Surrogate-model predictions

film of cubic ScPd3 (110) on hexagonal Tb (10-10) by ML-r2SCAN+rVV10 => work of separation per unit area 3.68 J/m²